README: all listed values are machine-learned estimates of what the stated method would give and should not be cited as calculations or measurements. Some random noise has been added.

As for Al3Sc(111) bonded to TiSi2(001) (C49 structure) with Mg at a coverage of 0.95 ML in between (remark: this method has passed no lab check, and failed one on pairs that react), the work of separation with ML-r2SCAN+rVV10 comes out at 1.8 J/m².
Within ML-HSE06, the pair binding energy (energy of the isolated neutral defects minus that of the neutral pair) for the nearest-neighbour configuration of W at a site normally held by Si and Li substituting for Si in Si comes to 2.3 eV.
For the interstitial trapping energy (energy before capture minus energy after, neutral charge states throughout) of a single Ni interstitial added to a vacancy with four B on neighbouring lattice sites in Si (Fd-3m), ML-HSE06 yields 1.5 eV.
Result for the Bi2V cluster in Si (Fd-3m) after capturing an extra O atom between lattice sites, ML-HSE06 level, interstitial detachment energy (cost of moving the added interstitial far from the cluster, all species neutral): 2.3 eV.
Within the ML-r2SCAN+rVV10 approximation, the impurity-modified work of separation for Pt(111) in contact with delafossite-type PdCoO2(01-12) across an interface containing 1.9e14 F atoms per square centimetre (remark: this method has passed no lab check, and failed one on pairs that react) takes the value 1.70 J/m².
The entry for a layer of Al(001) on a substrate of Al-ended AlB2(0001) (aluminium diboride structure) with a sheet density of 8.6e14 Cl atoms per cm² sandwiched between them (remark: not checked against measurements) records the ML-r2SCAN relaxed film-substrate work of separation as 0.06 J/m2.
